1. GaCrSbO6 in P42nm, no. 102: ML-HSE06 refractive index 2.26